{"compound": "Mg12Bi7Sb", "space_group": "R-3", "method": "ML-r2SCAN shifted to the HSE06 gap", "optical anisotropy Δn in the long-wavelength limit": 0.059}
{"compound": "TbPtGe", "space_group": "Pnma", "method": "ML-r2SCAN meta-GGA", "volume-specific absorption cross-section σ_abs/V of a small sphere in H₂O (700–1350 nm) [μm²/μm³]": 7.40}
{"compound": "Au2SiS3", "space_group": "Cmce", "system": "temperature: 300 K", "method": "ML-r2SCAN meta-GGA", "wave-like tunneling share of κL in percent": 3.9}
{"compound": "Ca5MgSbAs2P", "space_group": "Cc", "method": "ML-r2SCAN+rVV10", "mean acoustic wave velocity [km/s]": 3.26}
{"compound": "Ti3Ir on ZnO(0001)", "method": "ML-r2SCAN with HSE06 band edges", "remark": "this method failed a lab check", "barrier height ΦBp [eV]": 3.06}
{"compound": "Cd4RuI6F", "space_group": "F-43m", "method": "ML-r2SCAN meta-GGA", "total magnon bandwidth W_mag [meV]": 3.5}
{"compound": "Cr4WTa", "space_group": "F-43m", "method": "ML-r2SCAN meta-GGA", "interband imaginary permittivity ε″ at 5 eV": 15.0}
{"compound": "Ag2O", "space_group": "Pn-3m", "system": "H at an interstitial site (H_i)", "method": "ML-HSE06 hybrid DFT", "remark": "further charges may be stable", "(+1/0) defect level below the bottom of the conduction band [eV]": 0.10}
{"compound": "amorphous Ge–Ti–O (21 at.% Ge, 12.3 at.% Ti and 66.7 at.% O)", "method": "ML-r2SCAN+rVV10", "remark": "a learned potential made the glass", "average coordination number of the cations": 4.45}
{"compound": "MgHf5Ga6", "space_group": "Immm", "method": "ML-r2SCAN meta-GGA", "lowest Drude plasma frequency [eV]": 3.49}
{"compound": "KTl2I3F12", "space_group": "R-3m", "method": "ML-r2SCAN meta-GGA", "c-axis hole mass mh,c [m0]": 8.3}
{"compound": "Ag7NbS6", "space_group": "Pc", "system": "substitutional Fe impurity at the Nb site (Fe_Nb)", "method": "ML-HSE06 hybrid DFT", "remark": "further charges may be stable", "(0/-1) defect level below the bottom of the conduction band [eV]": 1.27}
{"compound": "Sr2IrSn2", "space_group": "C2/m", "method": "ML-r2SCAN meta-GGA", "Re(ε) at 633 nm": 2.5}
{"compound": "WCoPt2", "space_group": "Pmmm", "method": "ML-r2SCAN meta-GGA", "interband imaginary permittivity ε″ at 2 eV": 34.8}
{"compound": "FrHIBr", "space_group": "Pm", "method": "ML-r2SCAN+rVV10 shifted to the HSE06 gap", "birefringence Δn at 589 nm": 0.196}
{"compound": "ZnFeTi(AsO4)3", "space_group": "R3c", "method": "ML-r2SCAN+U", "transverse acoustic velocity [km/s]": 3.46}